Machine-learning estimates for real and hypothetical materials.

At the ML-HSE level, monoclinic praseodymium bismuth hafnium oxide (PrBiHf2O7) [Cc] (remark: 4f levels left out) shows a predicted band-gap energy of 4.86 eV.